According to ML-r2SCAN with HSE06's shift, amorphous hafnium aluminum oxynitride (Hf0.5Al0.5O0.7N0.7) (remark: a learned potential made the glass; this method failed a lab check) has a predicted Tauc gap of 3.64 eV.